{"formula": "NiPtAu2", "sg": "R3m, no. 160", "xc": "ML-DFT (r2SCAN)", "L*": 83.6}